Neural-network predictions for real and hypothetical materials (not simulated directly):

[ML-r²SCAN] BaYNiS3 in Cmcm: formation energy per atom = -1.91 eV/atom
[ML-r2SCAN+rVV10] C2H6OSe in P-1: formation energy per atom = -0.29 eV/atom
[ML-r²SCAN] HfTaSi in Ima2: formation energy per atom = -0.71 eV/atom
[ML-r2SCAN+U] NiSc2SiO6 in R3: formation energy per atom = -3.09 eV/atom